# Approximate values from a learned model for real and hypothetical materials (not first-principles results)

| Compound | Space group | Theory | Remark | Estimated band gap [eV] |
|---|---|---|---|---|
| SrAgTeI | R-3m | ML-r2SCAN+rVV10 | - | 2.10 |
| Ca4YO5 | I4/mmm | ML-r2SCAN+rVV10 | - | 0.00 |
| YZn6CrPt8 | P1 | ML-r²SCAN | - | 0.00 |
| Lu4O(CO3) | P2/m | ML-r²SCAN | - | 0.91 |
| Ca3Ni3Hg3Po6W | I-4 | ML-r2SCAN+rVV10 | - | 0.00 |
| NdCu2Au | Fm-3m | ML-r²SCAN | 4f levels left out | 0.00 |
| Tm2Pd2O2C3 | P6_3/mmc | ML-r²SCAN | 4f levels left out | 0.00 |
| YIr2P2 | P4/nmm | ML-r²SCAN | - | 0.00 |
| Ni5CuP4 | I-4m2 | ML-r²SCAN | - | 0.00 |
| YCo2B2 | I4/mmm | ML-r²SCAN | - | 0.00 |
| half-Heusler ErPdSb | - | ML-r²SCAN | 4f levels left out | 0.29 |
| TlMg7Nb8O32 | P-4 | ML-r2SCAN+U+rVV10 | - | 0.37 |
| C14H8Cl2N4 | P2_1/c | ML-r2SCAN+rVV10 | - | 2.38 |
| Li2ScHfN3 | P2/m | ML-r²SCAN | - | 1.48 |
| NiPt2 | P2_1/c | ML-r²SCAN | - | 0.00 |
| Si3Pd6C2N | Pbca | ML-r²SCAN | - | 0.00 |
| CaNi8Co3(PO4)8 | P1 | ML-r2SCAN+U | - | 3.42 |
| Zn6FeCoO9 | P6_3/mmc | ML-r2SCAN+U | - | 1.38 |
| ScCrZn4 | Pm | ML-r2SCAN+U | - | 0.00 |
| LaPdZnAl2 | Imm2 | ML-r²SCAN | - | 0.00 |
| DyZnAsO | R-3m | ML-r²SCAN | 4f levels left out | 1.17 |
| Zr2Sc2Ge3SbRu5 | P-6m2 | ML-r²SCAN | - | 0.00 |
| YZn3Mn4O12 | Im-3 | ML-r2SCAN+U | - | 0.00 |
| YHfRe4Ni10Pt12 | P1 | ML-PBEsol | - | 0.00 |